Compound & Symmetry & System & Method & Formation enthalpy [eV] \\
\hline
La$_5$Pt$_2$Ga$_3$ & C2/m, No. 12 & neutral vacant Pt site, Pt-rich & ML-r²SCAN & 2.84 \\